# Properties predicted by machine learning for possibly hypothetical materials (not calculations)

1. O-terminated diamond(110) with a ScAg overlayer: ML-r²SCAN with HSE06 band edges (remark: this method failed a lab check) hole Schottky barrier 1.84 eV
2. ZrSi on AlN(0001): ML-r²SCAN with HSE06 band edges (remark: this method failed a lab check) hole Schottky barrier 3.18 eV